Machine-learning estimates, not calculations

crystal & functional & remark & W$_{sep}$ [J/m²] \\
\hline
ScPt(111)/Co$_{2}$MnSi(211) interface & ML-estimated r2SCAN+rVV10 & - & 3.58 \\
PdSi(101)/Ti$_{6}$O(0001) interface & ML-estimated r2SCAN+rVV10 & - & 3.98 \\
hexagonal Co(10$\bar{1}$0)/Rh(100) interface & ML-estimated r2SCAN+rVV10 & - & 4.34 \\
Re(0001) coating on matlockite-type BiOCl(001) & ML-estimated r2SCAN+rVV10 & this method failed a lab check: a work of adhesion's change between two substrates & 0.46 \\
Pmn21 Cu2ZnSiS4(010) on R-3m KYS2(10-14) & ML-estimated r2SCAN+rVV10 & - & 0.45 \\
Cu$_{3}$Al(100)/InSe(0001) (P6$_{3}$/mmc) interface & ML-estimated r2SCAN+rVV10 & this method failed a lab check: work of separation & 0.52 \\
hexagonal La(0001)/NaCl(100) interface & ML-estimated r2SCAN+rVV10 & this method failed a lab check: work of separation & 0.3 \\
Pm-3m HfIr3(110) on I-42d MgGeAs2(100) & ML-estimated r2SCAN+rVV10 & this method failed a lab check: work of separation & 3.37 \\